Q: What does ML-DFT (r2SCAN) give for a HfSi2O6(2-1-12) slab [P-31m, #162]?
A: The surface formation energy is 1.58 J/m².

Task: estimate the ML-r2SCAN with HSE06's shift result for melt-quenched amorphous Sb20Ge17Te39S24 (remark: a learned potential made the glass; this method failed a lab check).
Answer: predicted optical band gap (Tauc) 0.88 eV